The following values are all machine-learning estimates of the named functional's results, rather than calculations or measurements. Some random noise has been added.

The predicted neutral-pair binding energy (positive when the pair is more stable than its separate neutral parts) for Co occupying one Hf site with a vacancy left by a missing O atom as its nearest neighbour in HfSiO4 (I41/amd), using ML-predicted HSE06, is about 4.22 eV.
With the ML-predicted HSE06 functional, the neutral-state binding energy for the Y_Si substitutional defect and P at a site normally held by Si side by side in β-Si3N4 works out to about 4.93 eV.
The ML-predicted HSE06 number for the neutral complex binding energy of interstitial Co and one Br atom in place of a host P atom side by side in zinc-blende GaP is 0.9 eV.
If ML-predicted HSE06 is used for the Sc_i defect and substitutional C on the Sn site on neighbouring sites in litharge-type SnO, the resulting neutral-pair binding energy (positive when the pair is more stable than its separate neutral parts) is 1.75 eV.
The defect binding energy (pair and separate parts all uncharged, positive means bound) obtained with ML-predicted HSE06 for the product of the Pd interstitial falling into the Hf monovacancy in HfO2 (Pca21) is 9.16 eV.
In ML-predicted HSE06, the neutral-pair binding energy associated with a pair of adjacent defects in GeO2 (P3121) comprising the Cr interstitial and a single F atom replacing O is 0.52 eV.
In this work, the pairwise binding energy for an extra F atom between lattice sites adjacent to a single Nb atom replacing Ga in In0.5Ga0.5As, with In and Ga in alternate (001) planes (the real alloy is mostly random) (remark: all defects neutral) at the ML-predicted HSE06 level is 2.0 eV.
ML-predicted HSE06 | an extra Hf atom on the monolayer with N occupying one Se site as its nearest neighbour in monolayer MoSe2 (remark: all defects neutral) | pair binding energy | 2.5 eV
As for a pair of adjacent defects in anatase TiO2 comprising substitutional S on the O site and an interstitial Sc atom, the binding energy (neutral pair relative to its separate neutral parts, positive if bound) with ML-predicted HSE06 comes out at about 0.1 eV.
The ML-predicted HSE06 pair binding energy (energy of the isolated neutral defects minus that of the neutral pair) for the 1NN complex of Mo at an interstitial site with one Nb atom in an interstitial position in 4H-SiC is 2.9 eV.
The value we adopt for the ML-predicted HSE06 binding energy (separated minus paired, all defects neutral) of the first-neighbour pair formed by Li at a site normally held by Ti and an interstitial Al atom in anatase TiO2 is about 5.4 eV.
